{"compound": "monoclinic Cs2S4SnZn", "space_group": "C2, monoclinic", "system": "evaluated at temperature T = 300 K", "method": "ML-r2SCAN+rVV10", "isotopically pure lattice thermal conductivity [W/(m·K)]": 0.75}
{"compound": "SrCa3AlSnAs5", "space_group": "P-1", "method": "ML-r2SCAN", "remark": "without LO-TO splitting", "top zone-centre optical mode [1/cm]": 337}
{"compound": "monoclinic O5SiTe", "space_group": "P2_1, monoclinic", "method": "ML-r2SCANh", "optical dielectric constant": 3.00}
{"compound": "a-Si0.14C0.78N0.08 (2.285 g/cc)", "method": "ML-r2SCAN+rVV10", "remark": "a learned potential made the glass", "Young's modulus [GPa]": 216}